ML estimates for materials that may not exist

Q: What does ML-r²SCAN give for the In–Pd antisite pair in InPd$_2$ in Pnma (charge: 0)?
A: The close anti-site pair energy is 1.31 eV.

Task: estimate the ML-r²SCAN result for the In–Bi antisite pair in InGaBi$_2$ in I$\bar{4}$2d (charge: 0).
Answer: close anti-site pair energy 0.77 eV